Properties predicted by machine learning for real and hypothetical materials

Q: What does ML-DFT (r2SCAN) give for the (115) surface of Ti4WAl5Sb5 [Fmmm]?
A: The E_surf is 1.0 J/m^2.

Task: estimate the ML-r2SCAN+rVV10 result for ordered CdIn3SnAs0.5P4.5 (01-3) [P1].
Answer: E_surf 0.8 J/m^2

Q: What does ML-DFT (r2SCAN) give for the (010) surface of HfAs2O7 [Cc]?
A: The E_surf is 1.0 J/m^2.

Task: estimate the ML-DFT (r2SCAN) result for the (001) surface of PuCoSi2 [P21/m].
Answer: E_surf 1.7 J/m^2

Task: estimate the ML-DFT (r2SCAN) result for the (01-15) facet of aluminum nitride Al3N2 [R-3c].
Answer: E_surf 1.3 J/m^2

Task: estimate the ML-DFT (r2SCAN) result for the (100) surface of CaNb2Ir3 [P-421m].
Answer: E_surf 1.9 J/m^2

Q: What does ML-DFT (r2SCAN) give for the (121) surface of Hf5ZrIn6 [Immm]?
A: The E_surf is 1.4 J/m^2.

Task: estimate the ML-DFT (r2SCAN) result for the (112) facet of cesium titanium bismuth telluride CsTi2BiTe [I4mm].
Answer: E_surf 0.4 J/m^2

Task: estimate the ML-DFT (r2SCAN) result for the (22-1) facet of yttrium bismuth scandium oxide YBiSc2O6 [C2].
Answer: E_surf 1.1 J/m^2

Task: estimate the ML-DFT (r2SCAN) result for the (110) surface of Mg6TiO8 [Cmcm].
Answer: E_surf 1.5 J/m^2

Q: What does ML-DFT (r2SCAN) give for Si9GaSn2 (10-11) [P-3c1]?
A: The E_surf is 1.0 J/m^2.

Task: estimate the ML-DFT (r2SCAN) result for the (110) surface of RaS [Fm-3m].
Answer: E_surf 0.5 J/m^2

Task: estimate the ML-r2SCAN+rVV10 result for Cd(OH)2 (001) [P2_1/c].
Answer: E_surf 0.8 J/m^2

Q: What does ML-r2SCAN+rVV10 give for ordered RbBr0.5Cl2.5 (100) [P2_1/m]?
A: The E_surf is 0.2 J/m^2.

Q: What does ML-DFT (r2SCAN) give for intermetallic CaIn4Pb5 (103) [P4/mmm]?
A: The E_surf is 0.4 J/m^2.

Task: estimate the ML-DFT (r2SCAN) result for the (001) facet of thallium strontium iodide TlSrI3 [Pnma].
Answer: E_surf 0.1 J/m^2